# Values estimated by a neural network for real and hypothetical materials (not first-principles results)

- ordered Rb1.5Li0.5MnCl4 (space group P-3m1): ML-r²SCAN+U+rVV10 estimated band gap 4.76 eV